Estimated by a model fitted to DFT

| Compound | Symmetry | System | Functional | Binding energy (positive if they attract) (Lu_Hf(-1) + v_Hf(0) → Lu_Hf–v_Hf(-1)) [eV] |
|---|---|---|---|---|
| monoclinic HfO2 | P21/c | Lu substituting for Hf and the Hf monovacancy on neighbouring sites | surrogate HSE06 | 0.25 |